Surrogate-model predictions

When C_i-Ti_Si in 4H-SiC (P63mc) is calculated with ML-HSE06, the pair binding energy for Ti_Si[0] + C_i[+1] → (Ti_Si-C_i)[+1] (isolated defects minus complex) is 0.96 eV.
We ran surrogate HSE06 on Nb on Hf's site next to W on Hf's site in monoclinic HfO2 (P21/c) and found that its pair binding energy for Nb_Hf[+1] + W_Hf[+2] → (Nb_Hf-W_Hf)[+3] (isolated defects minus complex) is -0.23 eV.